Output of a DFT surrogate for known or invented materials (not first-principles results):

With ML-r²SCAN, we obtain for SbCu6Mg5 in Cm a current spin polarization of 17 %.